These calculated values have been blurred a little, so none is exact.

In approximate r2SCAN+rVV10 with HSE06 band edges, the barrier height ΦBn associated with cubic SmRh(110)/hexagonal GaN(10-10) (remark: this method failed a lab check: a barrier's change between two metals on one substrate; 4f levels left out) is about 0.77 eV.
Approximate r2SCAN predicts the 3D migration energy Em (upper bound) for interstitial Ni (Ni_i) diffusion in wurtzite AlN (q = 0) to be 1.69 eV.
With the approximate HSE06 functional, the metastable (+1/0) thermodynamic transition level below the conduction band edge for a vacancy–Si defect pair (V_O–Si_Y) in cubic Y2O3 (Ia-3, No. 206) works out to 1.24 eV.
Approximate r2SCAN+rVV10 work of separation W_sep for a cubic AgCl(100)/cubic InAs(100) stack: about 0.7 J/m2.
Evaluating the bulk-to-interface segregation energy ΔE_seg (In0.5Ga0.5As bulk reference) for Zn in place of Al, Ga or In at the interface of In0.5Al0.5As on In0.5Ga0.5As(001) (1.44×10¹⁴ per cm²) with approximate HSE06 gives about 0.0 eV.
With exchange and correlation described by approximate r2SCAN, the segregation energy at the most favorable site for Pb in Ru at 400 K is -1.5 eV.
The approximate r2SCAN data give the highest saddle-point energy for solute jumps for migration of the Pd_Ag–V_Ag pair in fcc Ag as 0.98 eV.
The value we adopt for the approximate HSE06 migration barrier for 3D diffusion of interstitial Ni (Ni_i) diffusion in bixbyite Y2O3 (q = 0) is 1.80 eV.
What does approximate r2SCAN give for the bulk-to-interface segregation energy ΔE_seg (In0.5Ga0.5P bulk reference) of Sn in place of Al, Ga or In at the interface of In0.5Al0.5P on In0.5Ga0.5P(001) (1.55×10¹⁴ per cm²)? 0.08 eV.
Based on approximate HSE06, the (+1/0) thermodynamic transition level above the valence band edge for a divacancy (V2) (V_C–V_C) in C (Fd-3m, No. 227) is estimated at 0.5 eV.
